Output of a DFT surrogate for real and hypothetical materials (not simulated directly):

crystal & functional & γ_int [J/m^2] \\
\hline
Mn₅Si₃ in contact with Ge(111) & ML-r2SCAN meta-GGA & 2.29 \\